According to ML-HSE06, Ag2MgSiSe4 in I-42m has an ε∞ of 5.85.
According to ML-HSE06, SnGeSe3 in C2/m has an ε∞ of 8.6.
According to ML-r²SCAN, NaLiP2H12 in I-42m has an electronic part of the relative permittivity at the r²SCAN level of 2.59.
At the ML-r²SCAN+U and HSE06 level, MgV2O6 in Amm2 shows an ε∞ of 3.21.
According to ML-r²SCAN, Cd2Cr3IrS8 in P4332 has an electronic part of the relative permittivity at the r²SCAN level of 8.8.
According to ML-r²SCAN, BaLu2O4 in P1 has an electronic part of the relative permittivity at the r²SCAN level of 4.01.
According to ML-HSE06, Ru(AsF3)2(AsF6)2 in P1 has an ε∞ of 2.17.
At the ML-r²SCAN level, Si2N3H in Cmc21 shows an ε∞ of 3.64.
At the ML-r²SCAN level, Zn9Hg3Se8O4 in I-42m shows an ε∞ of 7.49.
At the ML-HSE06 level, Ca2BN2Cl in Pnma shows an ε∞ of 3.37.
According to ML-r²SCAN, Na2TlLaBr6 in R3 has an electronic part of the relative permittivity at the r²SCAN level of 3.17.
According to ML-HSE06, CaAuScF6 in P1 has an ε∞ of 2.43.
According to ML-HSE06, Ti2NbO4(PO4) in I-4m2 has an ε∞ of 5.06.
According to ML-r²SCAN and HSE06, BaZrSb2TeSe5 in P63 has an ε∞ of 9.9.
At the ML-HSE06 level, Bi2NiO4 in P4/ncc shows an ε∞ of 5.40.
According to ML-HSE06, Na3Y5Po2O13 in P21 has an ε∞ of 3.73.